Estimated by a model fitted to DFT

BaMg2Sb2 (10-11) (P-3m1) on NaH (100) (Fm-3m) by surrogate r²SCAN+rVV10 → work of separation W_sep 0.4 J m-2
Ni (111) (Fm-3m) on CdS (0001)A (P63mc) by surrogate r²SCAN+rVV10 (remark: this method failed a lab check: work of separation) → work of separation W_sep 1.9 J m-2
Im-3m Mo(110) on Pm-3m LaZn(110) by surrogate r²SCAN+rVV10 → work of separation W_sep 3.1 J m-2
BaZrN2 (001) (P4/nmm) on KErS2 (0001) (R-3m) by surrogate r²SCAN+rVV10 → work of separation W_sep 0.3 J m-2